Machine-learning estimates, not calculations

R-3m Y2C(0001) on I4/mmm K2UO4(001) by ML-estimated r2SCAN+rVV10 (remark: this method failed a lab check: work of separation) → ideal work of separation 1.3 J/m²
I4/mmm TiGa$_{3}$(112) with a Pm-3n Nb$_{3}$Au(110) overlayer by ML-estimated r2SCAN+rVV10 → ideal work of separation 3.6 J/m²
P2$_{1}$/m ZrSe$_{3}$(001) with a P6$_{3}$/mmc Ru(10-11) overlayer by ML-estimated r2SCAN+rVV10 (remark: this method failed a lab check: work of separation) → ideal work of separation 2.1 J/m²
P6/mmm NbAu2(10-10) on F-43m BeS(111)A by ML-estimated r2SCAN+rVV10 (remark: this method failed a lab check: work of separation) → ideal work of separation 2.1 J/m²
P4$_{2}$/mnm RuO$_{2}$(110) with a Pnma Nb$_{2}$C(100) overlayer by ML-estimated r2SCAN+rVV10 → ideal work of separation 4.1 J/m²
I4/mcm Ta2Si(211) on F-43m BP(100) by ML-estimated r2SCAN+rVV10 (remark: this method failed a lab check: work of separation) → ideal work of separation 3.8 J/m²
Cmcm BaPd(010) with a Pm-3n Nb$_{3}$Te(110) overlayer by ML-estimated r2SCAN+rVV10 → ideal work of separation 1.9 J/m²
P6$_{3}$/mcm Zr$_{5}$Si$_{3}$(10-10) with a Pm-3m LuPd(110) overlayer by ML-estimated r2SCAN+rVV10 → ideal work of separation 2.9 J/m²
I4/mcm KInTe$_{2}$(211) with a Cmcm LaRh(010) overlayer by ML-estimated r2SCAN+rVV10 (remark: this method failed a lab check: work of separation) → ideal work of separation 1 J/m²
R-3m BaNiF$_{6}$(10-10) with an I4/mmm MoSi$_{2}$(001) overlayer by ML-estimated r2SCAN+rVV10 (remark: this method failed a lab check: work of separation) → ideal work of separation 2.9 J/m²
Fm-3m PaN(111) with a Pnma Fe$_{3}$C(110) overlayer by ML-estimated r2SCAN+rVV10 → ideal work of separation 4 J/m²
P6$_{3}$/mmc Ti$_{2}$AlN(10-10) with a P4/mmm CuAu(101) overlayer by ML-estimated r2SCAN+rVV10 → ideal work of separation 2.5 J/m²